Estimates, from a fitted model

Columns: ML-estimated band gap [eV]; ML-estimated Debye temperature [K]; ML-estimated heat of formation [eV/atom]; ML-estimated average atomic volume [Å³]
Mo0.95Pb0.05WS4 is 2.0, 279, -0.91, 17.96
RbSc2CuSe4 is 1.3, 251, -1.57, 23.7
CuTlSe4 [P21/m] is 1.0, 170, -0.16, 24.8
In2AgTe3Cl is 1.4, 140, -0.49, 31.8
SnZr0.59Ti0.41Se3 is 0.79, 195, -1.00, 25.1
Ni2S3O8 is 4.0, 411, -1.32, 12.14
Mg0.95Ba0.05Ta2V2O11 is 2.6, 413, -2.80, 14.03
Na2CaSb0.06Sn0.94Se4 [Pc] is 2.3, 201, -1.21, 26.2
ScNbO3.4S0.6 is 3.0, 471, -3.07, 12.99
Te1.95Se0.05O3F2 is 4.0, 237, -1.50, 14.99
Cu0.77Ca0.23O is 1.0, 398, -1.36, 11.14
NdMnP2S2 is 0.9, 355, -1.26, 19.45
CuSbH6NO5 is 2.9, 313, -0.91, 9.96
Cs2Ag0.8Na0.2Cl3 is 4.5, 142, -1.87, 33.4
CsVPbO4 is 3.1, 201, -2.12, 19.62
Ca0.95Fe0.05O is 4.5, 628, -3.18, 13.86
NaPrSe4 is 1.6, 216, -1.29, 26.2
Cd0.54Zn0.46Te [F-43m] is 1.8, 183, -0.53, 30.7
Zn0.2Cd0.8SiP2 is 2.2, 378, -0.31, 20.6
Ga3AlZnO7 is 5.1, 571, -2.47, 10.34
GaSb0.36As0.64 is 0.8, 309, -0.33, 24.6
NaMnS3 is 1.7, 275, -0.87, 20.9
Li3BaMnAs3 is 0.61, 279, -0.82, 21.0
Ag0.0126Cu0.4074Bi2Se3 is 0.63, 159, -0.33, 27.4